# Approximate values from a learned model for possibly hypothetical materials (not simulated directly)

amorphous As78Sc19Ta3 oxynitride with 27% N by ML-r²SCAN (remark: a learned potential made the glass) => ΔE_form -1.76 eV per atom
a-SiYMgON (29.9 at.% Si, 5.7 at.% Y, 2.7 at.% Mg, 43.2 at.% O and 18.5 at.% N) by ML-r²SCAN (remark: a learned potential made the glass) => ΔE_form -2.41 eV per atom
amorphous Sc47Si39Mg14 oxynitride with 40% N by ML-r²SCAN (remark: a learned potential made the glass) => ΔE_form -2.47 eV per atom
a-Te-Si (31 at.% Si, balance Te) by ML-r2SCAN+D3 (remark: a learned potential made the glass) => ΔE_form 0.02 eV per atom
a-S-Ga-Sb (24 at.% Ga and 15 at.% Sb, balance S) by ML-r2SCAN+D3 (remark: a learned potential made the glass) => ΔE_form -0.49 eV per atom
a-LaSiAlON (23 at.% La, 13.5 at.% Si, 3.2 at.% Al, 48.2 at.% O and 12.1 at.% N) by ML-r²SCAN (remark: a learned potential made the glass) => ΔE_form -3.01 eV per atom
Ga-Si metallic glass (39 at.% Si, balance Ga) by ML-r2SCAN+D3 (remark: a learned potential made the glass) => ΔE_form -0.49 eV per atom
amorphous Si76La24 oxynitride with 29% N by ML-r²SCAN (remark: a learned potential made the glass) => ΔE_form -2.52 eV per atom
amorphous silicon aluminum oxide (Si0.84Al0.16O1.92) by ML-r²SCAN (remark: a learned potential made the glass) => ΔE_form -2.93 eV per atom
a-S-Ga-Ge (28 at.% Ga and 25 at.% Ge, balance S) by ML-r2SCAN+D3 (remark: a learned potential made the glass) => ΔE_form -0.40 eV per atom
a-TeLaON (31.5 at.% Te, 5.1 at.% La, 48.8 at.% O and 14.6 at.% N) by ML-r²SCAN (remark: a learned potential made the glass) => ΔE_form -1.44 eV per atom
amorphous Ga45As5Se45S5 by ML-r2SCAN+D3 (remark: a learned potential made the glass) => ΔE_form -0.61 eV per atom
a-TaSiScTiON (17.1 at.% Ta, 13 at.% Si, 2.7 at.% Sc, 1.4 at.% Ti, 46 at.% O and 19.7 at.% N) by ML-r²SCAN (remark: a learned potential made the glass) => ΔE_form -2.34 eV per atom
amorphous silicon tantalum calcium oxide (Si0.51Ta0.37Ca0.12O2.065) by ML-r²SCAN (remark: a learned potential made the glass) => ΔE_form -2.99 eV per atom
a-SiAlON (25 at.% Si, 11.2 at.% Al, 57.4 at.% O and 6.4 at.% N) by ML-r²SCAN (remark: a learned potential made the glass) => ΔE_form -2.73 eV per atom
amorphous Si80Sr20 oxide by ML-r²SCAN (remark: a learned potential made the glass) => ΔE_form -3.00 eV per atom
a-Se-As-Ge-Sb (18 at.% As, 12 at.% Ge and 7 at.% Sb, balance Se) by ML-r2SCAN+D3 (remark: a learned potential made the glass) => ΔE_form -0.11 eV per atom
a-Te-Ge-Sb (15 at.% Ge and 8 at.% Sb, balance Te) by ML-r2SCAN+D3 (remark: a learned potential made the glass) => ΔE_form 0.07 eV per atom
amorphous lanthanum silicon strontium yttrium oxide (La0.66Si0.27Sr0.04Y0.03O1.615) by ML-r²SCAN (remark: a learned potential made the glass) => ΔE_form -3.47 eV per atom
amorphous Al88Mg12 oxide by ML-r²SCAN (remark: a learned potential made the glass) => ΔE_form -3.08 eV per atom
amorphous Ge24Si9Se46Te21 by ML-r2SCAN+D3 (remark: a learned potential made the glass) => ΔE_form -0.15 eV per atom
a-Se-Te-Sb (25 at.% Te and 18 at.% Sb, balance Se) by ML-r2SCAN+D3 (remark: a learned potential made the glass) => ΔE_form -0.01 eV per atom
a-As-Se-Sb-Si (26 at.% Se, 12 at.% Sb and 9 at.% Si, balance As) by ML-r2SCAN+D3 (remark: a learned potential made the glass) => ΔE_form -0.02 eV per atom
a-Se-Ge-Ga-Te (15 at.% Ge, 13 at.% Ga and 12 at.% Te, balance Se) by ML-r2SCAN+D3 (remark: a learned potential made the glass) => ΔE_form -0.23 eV per atom